Estimates from a network trained on simulations for known or invented materials (not first-principles results):

At the ML-r2SCAN shifted to the HSE06 gap with spin–orbit coupling level, TlIn(SeO4)2 [R-3, #148] shows an ordinary refractive index at 589 nm of 1.85.
At the ML-r2SCAN+rVV10 shifted to the HSE06 gap level, Na2BiAsTe4 [P-3] shows an ordinary refractive index at 589 nm of 5.50.
At the ML-r2SCAN+U shifted to the HSE06 gap level, NaNi2IO6 [R3, #146] shows an ordinary refractive index at 589 nm of 1.99.
According to ML-r2SCAN shifted to the HSE06 gap, SrHgSbF [P4/nmm, #129] has an ordinary refractive index at 589 nm of 4.22.
According to ML-r2SCAN+U shifted to the HSE06 gap, Li6CrO5Cl [P3221, #154] has an ordinary refractive index at 589 nm of 1.80.
At the ML-r2SCAN shifted to the HSE06 gap level, KGa(CO3)2 [R-3, #148] shows an ordinary refractive index at 589 nm of 1.71.
According to ML-r2SCAN+U+rVV10 shifted to the HSE06 gap, PbMn2Br6 [P-31m, #162] has an ordinary refractive index at 589 nm of 2.14.
At the ML-r2SCAN shifted to the HSE06 gap level, Eu3MoO6(BO3) [P63, #173] shows an ordinary refractive index at 589 nm of 2.09.
At the ML-r2SCAN shifted to the HSE06 gap level, CsAtO4 [I41/a, #88] shows an ordinary refractive index at 589 nm of 1.83.
According to ML-r2SCAN shifted to the HSE06 gap, CaYO3 [R3, #146] has an ordinary refractive index at 589 nm of 1.93.
According to ML-r2SCAN+U+rVV10 shifted to the HSE06 gap, Rb2MoCl6 [R-3m, #166] has an ordinary refractive index at 589 nm of 2.00.
According to ML-r2SCAN+rVV10 shifted to the HSE06 gap, Tl2MgGeS4 [I-42m] has an ordinary refractive index at 589 nm of 2.83.
According to ML-r2SCAN shifted to the HSE06 gap, CaHf(NO4)2 [P-3, #147] has an ordinary refractive index at 589 nm of 1.73.
At the ML-r2SCAN shifted to the HSE06 gap level, ordered LiTa0.5Nb0.5O2 [P-6m2, #187] shows an ordinary refractive index at 589 nm of 3.52.
According to ML-r2SCAN+U shifted to the HSE06 gap, KU(AlO3)2 [R-3, #148] has an ordinary refractive index at 589 nm of 1.82.
According to ML-r2SCAN+U+rVV10 shifted to the HSE06 gap, Fr2Ca3Fe4Ge6Cl32 [P-3m1, #164] has an ordinary refractive index at 589 nm of 1.98.
According to ML-r2SCAN shifted to the HSE06 gap, La2OTeF2 [P63/m, #176] has an ordinary refractive index at 589 nm of 2.36.
According to ML-r2SCAN+rVV10 shifted to the HSE06 gap, RbTaBr3Cl3 [R3m] has an ordinary refractive index at 589 nm of 2.14.
According to ML-r2SCAN shifted to the HSE06 gap, Na3LuSb2 [P-3m1, #164] has an ordinary refractive index at 589 nm of 4.37.
At the ML-r2SCAN+U shifted to the HSE06 gap level, TaV(TiO4)3 [R3c, #161] shows an ordinary refractive index at 589 nm of 2.23.
According to ML-r2SCAN+U shifted to the HSE06 gap, Tl2CoMn3O8 [R-3m, #166] has an ordinary refractive index at 589 nm of 2.89.
At the ML-r2SCAN+rVV10 shifted to the HSE06 gap level, KLiAl2Cl8 [P-3] shows an ordinary refractive index at 589 nm of 1.67.
According to ML-r2SCAN shifted to the HSE06 gap with spin–orbit coupling, RbTl2F3 [I4/mmm, #139] has an ordinary refractive index at 589 nm of 1.91.
According to ML-r2SCAN+rVV10 shifted to the HSE06 gap, KIn2AgTe4 [R3m] has an ordinary refractive index at 589 nm of 3.14.
According to ML-r2SCAN shifted to the HSE06 gap, Fr2ThF6 [P-62m, #189] has an ordinary refractive index at 589 nm of 1.59.
According to ML-r2SCAN shifted to the HSE06 gap, Ca2GaTaO6 [P4mm, #99] has an ordinary refractive index at 589 nm of 1.99.
At the ML-r2SCAN+rVV10 shifted to the HSE06 gap level, PtPS3 [R-3, #148] shows an ordinary refractive index at 589 nm of 3.44.
At the ML-r2SCAN shifted to the HSE06 gap with spin–orbit coupling level, GdSbSe3 [R3m, #160] shows an ordinary refractive index at 589 nm of 4.00.
At the ML-r2SCAN shifted to the HSE06 gap level, Ac3Pa2N5O2 [I4/mmm] shows an ordinary refractive index at 589 nm of 2.68.
At the ML-r2SCAN+rVV10 shifted to the HSE06 gap level, Mg(NH3)2Br2 [R-3m, #166] shows an ordinary refractive index at 589 nm of 1.72.
At the ML-r2SCAN shifted to the HSE06 gap level, BLuP2 [I-42d, #122] shows an ordinary refractive index at 589 nm of 4.07.
According to ML-r2SCAN shifted to the HSE06 gap, KNbSeTe [P63mc, #186] has an ordinary refractive index at 589 nm of 4.16.